amorphous Ti-Si-O (cation ratio Ti:Si = 66:34) / ML-DFT (r2SCAN) (remark: a learned potential made the glass) / static dielectric constant ε_0 14
SrW₂O₅ (Cmcm), (130) slab, from the bulk band edges / ML-r2SCAN+U / valence band maximum below the vacuum level 3.7 eV